ML estimates for possibly hypothetical materials.

Within ML-r2SCAN+rVV10 with HSE06 band edges, the monolayer indium monoselenide/thallium(10-10) interface (remark: this method failed a lab check) is found to have an n-type Schottky barrier height of 0.07 eV.